formula  symmetry  method  result
PdRuTiY  F-43m  ML-r2SCAN  colour CIELAB (L*) 76.2
Mn2Ni4RuZn4Zr5  P4mm  ML-r2SCAN  highest plasma frequency 2.89 eV
MgAu14Al  P4/mmm  ML-r2SCAN  resistivity times mean free path along best axis 10.6 ×10⁻¹⁶ Ω m²
Zr2Mn3Pt  R-3m  ML-r2SCAN  Poisson ratio 0.213
Hf3NiRh2Si3  P-62m  ML-r2SCAN  permittivity at 633 nm (ε1) 7.1
Au6Ga8Sc  R-3  ML-r2SCAN  states at Fermi level 0.258 per eV per atom
Fd-3m ZnAl2S4(100) on Cmc21 Ge2ON2(110)  -  ML-r²SCAN+rVV10 with HSE06 band edges  conduction offset (film less substrate) -0.21 eV
Al2FeGa  I-4m2  ML-r2SCAN  resistivity times mean free path 30.7 ×10⁻¹⁶ Ω m²
tetragonal MgGeP2 (101) deposited on tetragonal Ca3BN3 (110)  -  ML-r²SCAN+rVV10  interface dipole 2.01 eV
CaIr2S12Sr7  R32  ML-r2SCAN  cohesive energy with spin-orbit coupling 4.65 eV/atom
tin antimonide (SnSb)  R-3m  ML-r2SCAN  states at Fermi level 0.253 per eV per atom
CCaCuF2O3  Pbcm  ML-r2SCAN  Debye temperature of the mean phonon frequency 850 K
InLiO7V2  P21  ML-r2SCAN  vibrational free energy (50 K) 73.7 meV/atom
Ga4Pd  P21/c  ML-r²SCAN+rVV10  interband ε2 (1.5 eV) 38.4
MgNi4Pd  F-43m  ML-r2SCAN  reflectance (633 nm) 64.5 %
FeGe2Rb4S10Zn3  P-1  ML-r2SCAN  r2SCAN gap without the coupling 1.22 eV
sodium tetrahydroxyborate (NaB(OH)4)  P21/c  ML-PBE0, of the electrons alone, at long wavelengths  birefringence 0.032
Al12Zn6Ag3Au  R-3  ML-r2SCAN  interband ε2 (2 eV) 30.0
URe2P3C6  P21/m  ML-LDA  states at Fermi level 0.318 per eV per atom
AsIn2W5  I4/mcm  ML-r2SCAN  resistivity times mean free path along best axis 14.0 ×10⁻¹⁶ Ω m²
Sr2NCl  R-3m  ML-r²SCAN shifted to the HSE06 gap  refractive index at 589 nm (across c) 2.16
P6/mmm VB2(10-11) on Pnma GeS(100)  -  ML-r²SCAN+rVV10  shortest distance across 2.16 Å
Hg2PrSi4  Immm  ML-r2SCAN  volume 21.1 Å³ per atom
F6FeHgRb  P-1  ML-r²SCAN+U shifted to the HSE06 gap  direct absorption at 589 nm 0.0 per μm